Estimated by a model fitted to DFT

compound	symmetry	system	method	remark	result
wurtzite AlN	P63mc	Ag in place of one Al atom next to a Ge atom occupying an Al site	ML-predicted HSE06	shallow levels aren't counted	position of the 0/-1 level above the VBM 1.78 eV
crystalline InGaZnO4, with Ga and Zn ordered in rows	-	Al on the In sublattice paired with K on the In sublattice at nearest-neighbour distance	estimated HSE06	shallow levels aren't counted	transition level above valence band (+1/0) 0.4 eV
monoclinic HfO2	-	interstitial H next to interstitial Na	estimated HSE06	-	Fermi-level-dependent binding energy at the conduction band's bottom 0.19 eV
c-In2O3	-	Re on In's site next to Sn on In's site	ML-predicted HSE06	shallow levels aren't counted	transition level above valence band (+5/+4) 0.92 eV